Surrogate-model predictions

At the ML-HSE06 level, a defect pair of the Mn interstitial and P on the As site in CuAu-type In0.5Ga0.5As (an ordered alloy) (remark: shallow levels aren't counted) shows a transition level ε(+/0) measured from the VBM of 0.53 eV. At the surrogate HSE06 level, a defect pair of the K interstitial and As on the O site in α-Al2O3 (remark: shallow levels aren't counted) shows a transition level ε(4+/3+) measured down from the CBM of 6.98 eV. According to surrogate HSE06, a defect pair of a vacancy on the C sublattice and a Si-on-C antisite defect in 4H-SiC has a pairing energy (Fermi energy at mid-gap, energy released on pairing) of 0.93 eV. At the estimated HSE06 level, a defect pair of the Cl interstitial and Pd on a lattice site in diamond cubic Si (Fd-3m, no. 227) shows a pairing energy (neutral pair from neutral constituents, energy released on pairing) of 1.47 eV. At the ML-estimated HSE06 level, As on Zn's site next to interstitial Cr in ZnTe (F-43m) shows a pairing energy (As_Zn^× + Cr_i^× → (As_Zn–Cr_i)^×, energy released on pairing) of 0.67 eV. According to ML-estimated HSE06, Na on Zn's site next to P on O's site in wurtzite ZnO (P63mc) has a pairing energy (Na_Zn′ + P_O^× → (Na_Zn–P_O)′, energy released on pairing) of 0.09 eV. At the ML-HSE06 level, a defect pair of Ga on the Zr site and C on the Zr site in m-ZrO2 (remark: shallow levels aren't counted) shows a transition level ε(-/3-) measured from the VBM of 4.34 eV. At the ML-HSE06 level, a defect pair of the Mn interstitial and C on the Ge site in quartz-type GeO2 shows a pairing energy (C_Ge^× + Mn_i^× → (C_Ge–Mn_i)^×, energy released on pairing) of 1.32 eV. According to surrogate HSE06, a defect pair of the Li interstitial and Mo on the In site in bixbyite In2O3 has a pairing energy (Fermi energy at the conduction band edge, energy released on pairing) of -0.32 eV. At the ML-predicted HSE06 level, a defect pair of the Fe interstitial and Se on the O site in B1 MgO shows a pairing energy (neutral pair from neutral constituents, energy released on pairing) of 0.37 eV. According to ML-estimated HSE06, a defect pair of the C interstitial and W on the Y site in bixbyite Y2O3 (remark: shallow levels aren't counted) has a transition level ε(0/-) measured down from the CBM of 1.94 eV. At the ML-HSE06 level, Ba on Ga's site next to interstitial Cl in wurtzite GaN (P63mc) shows a pairing energy (Ba_Ga′ + Cl_i′ → (Ba_Ga–Cl_i)′′, energy released on pairing) of 0.22 eV.